ML estimates (not calculations).

## amorphous Al51Hf33P16 oxide
ML-r2SCAN+rVV10 results
remark: a learned potential made the glass
elastic modulus (E): 125 GPa

## ZrRu2/SiGe (110) contact
ML-r2SCAN results
interfacial energy: -0.03 J/m^2

## PdPtSe2 (space group Pmmm), (013) surface
ML-r2SCAN results
adsorption energy of OH calculated with the r²SCAN functional: 0.53 eV

## InGeAs4H4 (space group P-1, no. 2)
ML-r2SCAN and r2SCAN+rVV10 results
optical dielectric constant: 7.28

## Si/Si0.5Ge0.40625Sn0.09375 heterojunction grown on Si(110)
ML-HSE06 with spin–orbit coupling results
remark: this method failed a lab check
ΔEv (Si relative to Si0.5Ge0.40625Sn0.09375): -0.77 eV

## SrAu2Te2 (space group Pnma, no. 62)
ML-r2SCAN+rVV10 results
hole effective mass: 0.43 m0

## ZnGa2Te4 (space group I-4, no. 82)
ML-r2SCAN and r2SCAN+rVV10 results
static k value: 11.5

## ScMnO3 (space group P2_1/c, no. 14)
ML-r2SCAN+U results
hole effective mass: 3.4 m0